Output of a DFT surrogate for known or invented materials (not simulated directly).

ML-r2SCAN run on trigonal CdPdTeO₆ (P3̄1c, #163) finished: shear modulus = 57 GPa